ML-r²SCAN gives hafnium dissolved at low concentration in niobium (Nb) a solution energy relative to the elemental solute of 0.28 eV.